At the ML-HSE06 level, triclinic AlAuSeS (P1) shows a clamped-ion dielectric permittivity ε(∞) of 5.75.
According to ML-HSE06, BaSr2Sc4In8S21 (Cm) has a clamped-ion dielectric permittivity ε(∞) of 5.90.
According to ML-r2SCAN and r2SCAN+rVV10, orthorhombic C4H6O2N4 (Cmcm) has a clamped-ion dielectric permittivity ε(∞) of 2.69.
According to ML-r2SCAN and r2SCAN+rVV10, AgAuIn2S4 (I-42m) has a clamped-ion dielectric permittivity ε(∞) of 8.3.
According to ML-r²SCAN, orthorhombic InZr2TiN5 (Cmc2_1) has an electronic part of the relative permittivity at the r²SCAN level of 10.4.
According to ML-r²SCAN, MgSe (Cmmm) has an electronic part of the relative permittivity at the r²SCAN level of 5.50.
According to ML-r²SCAN, tetragonal YAg16Ga7B8S32 (I-4) has an electronic part of the relative permittivity at the r²SCAN level of 6.59.
According to ML-r²SCAN, orthorhombic CaAl4O7 (Pmn2_1) has a clamped-ion dielectric permittivity ε(∞) of 2.62.
According to ML-r²SCAN, RbLiCrO4 (P21/c) has a clamped-ion dielectric permittivity ε(∞) of 2.69.
According to ML-HSE06, on the structure from r2SCAN+U, orthorhombic Ti13V3NiO34 (Pmmm) has a clamped-ion dielectric permittivity ε(∞) of 6.28.
According to ML-HSE06, Li3CuV4O12 (C2) has a clamped-ion dielectric permittivity ε(∞) of 4.57.
According to ML-r²SCAN, CsK2Sc(AsO4)2 (P-3m1) has an electronic part of the relative permittivity at the r²SCAN level of 2.95.
At the ML-r²SCAN level, monoclinic Sr4GeHf3O8(OH)8 (P2) shows an electronic part of the relative permittivity at the r²SCAN level of 3.16.
At the ML-r2SCAN+U and HSE06 level, ErCuO2 (P2/c) shows a clamped-ion dielectric permittivity ε(∞) of 4.39.
At the ML-r2SCAN+U and HSE06 level, monoclinic Zn3Fe3Ge5O16 (P2_1/c) shows a clamped-ion dielectric permittivity ε(∞) of 3.37.
According to ML-HSE06, monoclinic Li5YCuAs3O8 (P2_1/c) has a clamped-ion dielectric permittivity ε(∞) of 3.64.
According to ML-HSE06, Mg2Ge2Sb3P (P-1) has a clamped-ion dielectric permittivity ε(∞) of 11.4.
According to ML-r2SCAN and r2SCAN+rVV10, rhombohedral CsRb2Tm3Se2S4 (R-3m) has a clamped-ion dielectric permittivity ε(∞) of 4.80.
According to ML-HSE06, triclinic Ca2FeAl2HSi4BO16 (P-1) has a clamped-ion dielectric permittivity ε(∞) of 2.78.
At the ML-r²SCAN level, orthorhombic SrMg2As2 (Pnma) shows a clamped-ion dielectric permittivity ε(∞) of 7.79.
According to ML-r2SCAN and HSE06, tetragonal Ba2MgO2F2 (I4/mmm) has a clamped-ion dielectric permittivity ε(∞) of 3.04.
At the ML-HSE06 level, Mn2P2O7 (P-1) shows a clamped-ion dielectric permittivity ε(∞) of 2.89.
According to ML-HSE06, monoclinic K3Na2V5O15 (P2_1) has a clamped-ion dielectric permittivity ε(∞) of 2.85.
At the ML-r²SCAN level, orthorhombic Sr4InNbO8 (Cmmm) shows a clamped-ion dielectric permittivity ε(∞) of 3.91.